Formula & Functional & Remark & Young's modulus [GPa] \\
\hline
non-crystalline Zr17Ni13Mn7Si63 & ML-r²SCAN & a learned potential made the glass; the modulus is about 15% above a fully relaxed glass's & 134 \\